Within ML-r2SCAN with HSE06's shift, Si0.54Y0.4B0.06O1.159N0.407 glass (remark: a learned potential made the glass; this method failed a lab check) is found to have an estimated optical band gap (Tauc) of 4.90 eV.
GaO0.704N0.531 glass was studied in ML-r2SCAN with HSE06's shift (remark: a learned potential made the glass; this method failed a lab check), where its estimated optical band gap (Tauc) equals 2.69 eV.
Within ML-r2SCAN with HSE06's shift, 93.6SiO2-6.4Nb2O5 glass (mol%) (remark: a learned potential made the glass; this method failed a lab check) is found to have an estimated optical band gap (Tauc) of 5.22 eV.
amorphous La63Al15Hf12Y10 oxynitride with 89% N was studied in ML-r2SCAN with HSE06's shift (remark: a learned potential made the glass; this method failed a lab check), where its estimated optical band gap (Tauc) equals 2.65 eV.
Within ML-r2SCAN with HSE06's shift, 65.4SnO2-17In2O3-8.8Ta2O5-8.8GeO2 glass (mol%) (remark: a learned potential made the glass; this method failed a lab check) is found to have an estimated optical band gap (Tauc) of 2.91 eV.
Within ML-r2SCAN with HSE06's shift, 80ZrO2-11.1Ta2O5-8.9TeO2 glass (mol%) (remark: a learned potential made the glass; this method failed a lab check) is found to have an estimated optical band gap (Tauc) of 4.60 eV.
64.7SiO2-15.6Al2O3-19.7TiO2 glass (mol%) was studied in ML-r2SCAN with HSE06's shift (remark: a learned potential made the glass; this method failed a lab check), where its estimated optical band gap (Tauc) equals 4.55 eV.
76ZnO-13WO3-11HfO2 glass (mol%) was studied in ML-r2SCAN with HSE06's shift (remark: a learned potential made the glass; this method failed a lab check), where its estimated optical band gap (Tauc) equals 3.50 eV.
Within ML-r2SCAN with HSE06's shift, 64.6SrO-22Al2O3-13.4ZrO2 glass (mol%) (remark: a learned potential made the glass; this method failed a lab check) is found to have an estimated optical band gap (Tauc) of 5.02 eV.
Within ML-r2SCAN with HSE06's shift, amorphous Ge29W21Se50 (remark: a learned potential made the glass; this method failed a lab check) is found to have an estimated optical band gap (Tauc) of 1.48 eV.
Within ML-r2SCAN with HSE06's shift, 64MgO-12.4K2O-16.9SiO2-6.7SrO glass (mol%) (remark: a learned potential made the glass; this method failed a lab check) is found to have an estimated optical band gap (Tauc) of 4.46 eV.
Within ML-r2SCAN with HSE06's shift, amorphous Hf50Y33Ta17 oxide (remark: a learned potential made the glass; this method failed a lab check) is found to have an estimated optical band gap (Tauc) of 5.10 eV.